Note: every value here is a machine-learned estimate of the named method's result; none was calculated or measured. Some random noise has been added.

What does estimated DFT-r2SCAN give for the segregation energy per atom (most stable interface position minus a position inside the semiconductor) of Te at a site normally held by Si placed at the Zr₅Ge₃-on-Si(110) interface (remark: an idealized interface)? -2.4 eV.
The short answer is that the estimated DFT-r2SCAN interface segregation energy for H at an interstitial site at the interface of a-La₂O₃ on Si(001) (remark: an idealized interface; a learned potential made the glass) is -0.4 eV.
Property: segregation energy (negative when the best interface site is more stable than a site inside the semiconductor); system: an interstitial H atom at the interface of Si(001) with an overlayer of Pd₃B (remark: an idealized interface); estimated DFT-r2SCAN value: about -1.2 eV.
In estimated DFT-r2SCAN, the dopant segregation energy (positive if the dopant prefers the semiconductor interior to every interface site) associated with As substituting for Si at the buried interface of W-covered Si(001) (remark: an idealized interface) is -0.8 eV.
